Estimates for ideal, clean interfaces

We ran ML-predicted r²SCAN+rVV10 on Li (110) on fluorite-type CeO₂ (110) (remark: this method failed a lab check: a work of adhesion's change between two substrates) and found that its work of separation is 2.3 J/m².
When P-6m2 MoP(10-10) on F-43m AlP(110) is calculated with ML-predicted r²SCAN+rVV10 (remark: this method failed a lab check: work of separation), the work of separation is 1.3 J/m².